Machine-learning estimates, not calculations

{"formula": "monoclinic HfO2", "sg": "No. 14", "case": "N at an interstitial site next to a N atom occupying an O lattice site", "xc": "estimated HSE06 hybrid DFT", "binding energy (positive if they attract) (N_O(+2) + N_i(+2) → N_O–N_i(+4)) [eV]": 0.96}
{"formula": "4H-SiC", "case": "Ti atom occupying a Si lattice site next to a Sc atom occupying a C lattice site", "xc": "estimated HSE06 hybrid DFT", "binding energy (positive if they attract) (Fermi level at mid-gap) [eV]": 0.91}